Estimates from a network trained on simulations for possibly hypothetical materials (not first-principles results)

ML-r2SCAN+U gives I18In2Nb6V (R-3) an effective mass of electrons of 6.2 m_0. ML-r²SCAN predicts that a single Tl ↔ Ba site swap in BaF3Mg2Se3Tl3 (P-1) (charge: 0) has a formation energy of a pair of neighbouring anti-site defects of 0.56 eV. ML-r²SCAN predicts that a Mo3Ca electrode on SiO2 (remark: a learned potential made the glass; this method failed a lab check) has a WF_eff of 3.08 eV. ML-r2SCAN with HSE06's shift predicts that melt-quenched amorphous Se0.57Al0.3Si0.13 (remark: a learned potential made the glass; this method failed a lab check) has an estimated Tauc band gap of 2.64 eV. ML-r2SCAN with HSE06 band edges predicts that Rh3Se8 on Si(100), with Be segregated at the interface (remark: this method failed a lab check) has a Schottky barrier Φn of 0.39 eV. ML-r²SCAN gives the neutral point defect V_N in B2Li3N4Y (P-3m1) (N-rich) an E_form of 4.70 eV. ML-r²SCAN gives melt-quenched amorphous Ge0.46Se0.45In0.09 (remark: a learned potential made the glass) a low-frequency dielectric constant of 24.0. ML-r2SCAN+rVV10 gives a (0 0 1)-oriented surface of Ba2MnS4 (I4/mmm) a vacuum work function of 3.99 eV. ML-HSE gives AuBa4Ir3Mg8Sn12 (Pm) an estimated E_gap of 0.00 eV. ML-HSE gives CoLaMg4O15Ti4 (Cmmm) an estimated E_gap of 3.61 eV. ML-r²SCAN gives a-B0.33W0.32Mo0.19Co0.16 (remark: a learned potential made the glass; the modulus is about 15% above a fully relaxed glass's) an elastic modulus (E) of 262 GPa. ML-r²SCAN gives amorphous As46Ge11Sb12La31 (remark: a learned potential made the glass) a low-frequency dielectric constant of 24.4. ML-RPBE predicts that a (0001)-oriented surface of Au3Cu6Pd3Pt2Sr24 (R-3m) has a DFT-RPBE adsorption energy E_ads of H of -0.42 eV. ML-HSEsol predicts that Cl5HgRb3 (I4/mcm) has an estimated E_gap of 3.97 eV. ML-r²SCAN gives Al3H2Na3O7 (Pnma) (remark: without LO-TO splitting) a highest optical phonon frequency at Γ of 3441 1/cm. ML-r²SCAN gives a (2 1 0)-oriented surface of AlFe4GeMoPd2 (P2_1/m) a surface energy σ of 1.80 J m⁻². ML-r2SCAN+rVV10 gives a (0 0 1)-oriented surface of CaLu2O4 (Pnma) an E_vac − E_VBM of 5.80 eV. ML-r²SCAN predicts that Nb2VB12Ir2W (Imm2) has a G of 219 GPa. ML-r2SCAN+rVV10 gives the (100) surface of Hg2BiI (I-42d) a vacuum work function of 4.47 eV. ML-r2SCAN+rVV10 predicts that NaTe2Y (R-3m) has a valence-band hole effective mass of 0.57 m_0. ML-r2SCAN and r2SCAN+rVV10 predicts that Cs2Pd3Se4 (Fmmm) has a static k value of 9.4. ML-r²SCAN gives a (0 0 1)-oriented surface of Lu5N5V4Y (Cm) an E_ads(H) from r2SCAN of -1.08 eV. ML-HSE gives Mn3NiSc4Si8 (Pbam) an estimated E_gap of 0.00 eV. ML-HSE06+D3 predicts that BaPO2Cl (Pnma) has an estimated E_gap of 5.22 eV.